Properties predicted by machine learning for real and hypothetical materials (not calculations)

Crystal & Theory & Remark & ΔE$_{form}$ [eV/atom] \\
\hline
amorphous Ga44La28In28 oxide & ML-r2SCAN+rVV10 & a learned potential made the glass & -2.44 \\
amorphous Nb61Ta27Ti12 oxide & ML-r2SCAN+rVV10 & a learned potential made the glass & -2.94 \\
Fe$_{0.55}$Sc$_{0.15}$Ga$_{0.04}$B$_{0.26}$ metallic glass & ML-r2SCAN meta-GGA & a learned potential made the glass & -0.09 \\
a-Zr$_{0.54}$Y$_{0.17}$La$_{0.15}$Ta$_{0.14}$O$_{1.91}$ & ML-r2SCAN+rVV10 & a learned potential made the glass & -3.65 \\
amorphous Fe70Zr19Co11 & ML-r2SCAN meta-GGA & a learned potential made the glass & 0.04 \\
amorphous Zr45Hf35Al20 oxide & ML-r2SCAN+rVV10 & a learned potential made the glass & -3.61 \\
a-C$_{0.88}$Si$_{0.12}$ (3.100 g/cc) & ML-r2SCAN+rVV10 & a learned potential made the glass & 0.57 \\
a-Sb$_{0.27}$Te$_{0.34}$S$_{0.39}$ & ML-r2SCAN+rVV10 & a learned potential made the glass & -0.06 \\
a-Ga$_{0.72}$Na$_{0.15}$W$_{0.08}$Sn$_{0.05}$O$_{1.495}$ & ML-r2SCAN+rVV10 & a learned potential made the glass & -2.02 \\
a-Si$_{0.68}$Ti$_{0.14}$B$_{0.11}$La$_{0.07}$O$_{1.91}$ & ML-r2SCAN+rVV10 & a learned potential made the glass & -3.02 \\
a-SiAlSrZrO$_{x}$N$_{y}$ (Si:Al:Sr:Zr = 31:23:23:23, O:N = 25:75) & ML-r2SCAN+rVV10 & a learned potential made the glass & -1.83 \\
amorphous Si47La32P21 oxide & ML-r2SCAN+rVV10 & a learned potential made the glass & -3.14 \\
amorphous Si93Zr4Ta3 oxynitride with 79% N & ML-r2SCAN+rVV10 & a learned potential made the glass & -1.44 \\
Cu$_{0.97}$C$_{0.03}$ metallic glass (2.293 g/cc) & ML-r2SCAN+rVV10 & a learned potential made the glass & 0.26 \\
a-In$_{0.06}$Si$_{0.23}$Se$_{0.71}$ & ML-r2SCAN+rVV10 & a learned potential made the glass & -0.35 \\
a-Ta$_{0.64}$Si$_{0.21}$Sr$_{0.15}$O$_{2.17}$ & ML-r2SCAN+rVV10 & a learned potential made the glass & -3.08 \\
a-Al$_{0.66}$Hf$_{0.18}$Ti$_{0.16}$O$_{1.67}$ & ML-r2SCAN+rVV10 & a learned potential made the glass & -3.35 \\
a-Zr$_{0.51}$Ti$_{0.26}$Mg$_{0.16}$Hf$_{0.07}$O$_{1.84}$ & ML-r2SCAN+rVV10 & a learned potential made the glass & -3.50 \\
amorphous Si68B23Sr9 oxide & ML-r2SCAN+rVV10 & a learned potential made the glass & -2.91 \\
a-As$_{0.65}$Sb$_{0.18}$Se$_{0.17}$ & ML-r2SCAN+rVV10 & a learned potential made the glass & 0.07 \\
amorphous Na55Si45 oxynitride with 40% N & ML-r2SCAN+rVV10 & a learned potential made the glass & -1.95 \\
a-Ba$_{0.07}$Te$_{0.47}$Se$_{0.46}$ & ML-r2SCAN+rVV10 & a learned potential made the glass & -0.08 \\
amorphous Bi50In33Zn17 oxide & ML-r2SCAN+rVV10 & a learned potential made the glass & -1.49 \\
amorphous Se56As8Te36 & ML-r2SCAN+rVV10 & a learned potential made the glass & 0.08 \\